{"compound": "ZnSi3ON4", "space_group": "C2/m", "method": "ML-r²SCAN", "remark": "without LO-TO splitting", "highest phonon wavenumber at q = 0 (without LO–TO splitting) [cm-1]": 1134}
{"compound": "YbTaO4", "space_group": "C2/c", "method": "ML-r²SCAN and HSE06", "clamped-ion dielectric permittivity ε(∞)": 4.14}